In₀.₁₈₇₅Al₀.₈₁₂₅As₀.₇₅P₀.₂₅/InₓAl₁₋ₓP (x = 0.375) grown on GaAs(001) | ML-HSE06 with spin–orbit coupling (remark: this method failed a lab check) | Ev(In₀.₁₈₇₅Al₀.₈₁₂₅As₀.₇₅P₀.₂₅) - Ev(In₀.₃₇₅Al₀.₆₂₅P): 0.30 eV
CdS₁₋ₓTeₓ (x = 0.25)/ZnₓCd₁₋ₓSe (x = 0.5) grown on InP(001) | ML-HSE06 with spin–orbit coupling (remark: this method failed a lab check) | Ev(CdS₀.₇₅Te₀.₂₅) - Ev(Zn₀.₅Cd₀.₅Se): 0.19 eV
Si₁₋ₓGeₓ (x = 0.875)/CdS grown on Si₀.₅Ge₀.₅(001) | ML-HSE06 with spin–orbit coupling (remark: this method failed a lab check) | Ev(Si₀.₁₂₅Ge₀.₈₇₅) - Ev(CdS): 1.78 eV
In₀.₅Ga₀.₅As₀.₈₁₂₅P₀.₁₈₇₅/InP₁₋ₓSbₓ (x = 0.125) grown on In₀.₃₇₅Al₀.₆₂₅As(001) | ML-HSE06 with spin–orbit coupling (remark: this method failed a lab check) | Ev(In₀.₅Ga₀.₅As₀.₈₁₂₅P₀.₁₈₇₅) - Ev(InP₀.₈₇₅Sb₀.₁₂₅): -0.03 eV
InₓGa₁₋ₓSb (x = 0.4375)/InSb grown on InP₀.₆₈₇₅Sb₀.₃₁₂₅(001) | ML-HSE06 with spin–orbit coupling (remark: this method failed a lab check) | Ev(In₀.₄₃₇₅Ga₀.₅₆₂₅Sb) - Ev(InSb): -0.16 eV
AlAs₁₋ₓPₓ (x = 0.4375)/MgS₁₋ₓSeₓ (x = 0.5625) grown on InP(001) | ML-HSE06 with spin–orbit coupling (remark: this method failed a lab check) | Ev(AlAs₀.₅₆₂₅P₀.₄₃₇₅) - Ev(MgS₀.₄₃₇₅Se₀.₅₆₂₅): 1.61 eV
In0.3125Ga0.6875As0.0625Sb0.9375/In0.25Al0.375Ga0.375As0.25Sb0.75 on GaAs0.125Sb0.875(001) | ML-HSE06 with spin–orbit coupling (remark: this method failed a lab check) | Ev(In₀.₃₁₂₅Ga₀.₆₈₇₅As₀.₀₆₂₅Sb₀.₉₃₇₅) - Ev(In₀.₂₅Al₀.₃₇₅Ga₀.₃₇₅As₀.₂₅Sb₀.₇₅): 0.34 eV
InAs₁₋ₓPₓ (x = 0.75)/AlAs grown on GaAs₀.₂₅P₀.₇₅(001) | ML-HSE06 with spin–orbit coupling (remark: this method failed a lab check) | Ev(InAs₀.₂₅P₀.₇₅) - Ev(AlAs): 0.45 eV
InₓAl₁₋ₓSb (x = 0.1875)/AlP grown on InAs(110) | ML-HSE06 with spin–orbit coupling (remark: this method failed a lab check) | Ev(In₀.₁₈₇₅Al₀.₈₁₂₅Sb) - Ev(AlP): 0.86 eV
GaAs₁₋ₓSbₓ (x = 0.9375)/MgSe₁₋ₓTeₓ (x = 0.75) grown on ZnTe(001) | ML-HSE06 with spin–orbit coupling (remark: this method failed a lab check) | Ev(GaAs₀.₀₆₂₅Sb₀.₉₃₇₅) - Ev(MgSe₀.₂₅Te₀.₇₅): 1.46 eV
AlAs₁₋ₓSbₓ (x = 0.9375)/In₀.₃₇₅Al₀.₆₂₅As₀.₈₇₅Sb₀.₁₂₅ grown on InAs(001) | ML-HSE06 with spin–orbit coupling (remark: this method failed a lab check) | Ev(AlAs₀.₀₆₂₅Sb₀.₉₃₇₅) - Ev(In₀.₃₇₅Al₀.₆₂₅As₀.₈₇₅Sb₀.₁₂₅): 0.21 eV
InAs/AlₓGa₁₋ₓSb (x = 0.75) grown on InP(001) | ML-HSE06 with spin–orbit coupling (remark: this method failed a lab check) | Ev(InAs) - Ev(Al₀.₇₅Ga₀.₂₅Sb): -0.42 eV
In0.25Al0.25Ga0.5As/Si0.96875Ge0.03125 on GaAs(001) | ML-HSE06 with spin–orbit coupling (remark: this method failed a lab check) | Ev(In₀.₂₅Al₀.₂₅Ga₀.₅As) - Ev(Si₀.₉₆₈₇₅Ge₀.₀₃₁₂₅): 0.05 eV
In0.625Al0.375As0.75P0.25/AlAs0.125Sb0.875 on InP(110) | ML-HSE06 with spin–orbit coupling (remark: this method failed a lab check) | Ev(In₀.₆₂₅Al₀.₃₇₅As₀.₇₅P₀.₂₅) - Ev(AlAs₀.₁₂₅Sb₀.₈₇₅): -0.69 eV
InAs₁₋ₓPₓ (x = 0.5625)/AlₓGa₁₋ₓAs (x = 0.5625) grown on ZnSe₀.₉₃₇₅Te₀.₀₆₂₅(001) | ML-HSE06 with spin–orbit coupling (remark: this method failed a lab check) | Ev(InAs₀.₄₃₇₅P₀.₅₆₂₅) - Ev(Al₀.₅₆₂₅Ga₀.₄₃₇₅As): 0.31 eV
GaAs₁₋ₓSbₓ (x = 0.5)/In₀.₃₇₅Al₀.₁₈₇₅Ga₀.₄₃₇₅As grown on InP(001) | ML-HSE06 with spin–orbit coupling (remark: this method failed a lab check) | Ev(GaAs₀.₅Sb₀.₅) - Ev(In₀.₃₇₅Al₀.₁₈₇₅Ga₀.₄₃₇₅As): 0.44 eV